A fitted model's guesses (not first-principles results).

ML-r2SCAN+U and HSE06 gives Hg3OBr5 in C2/m a frequency of the strongest IR mode of 422 cm⁻¹.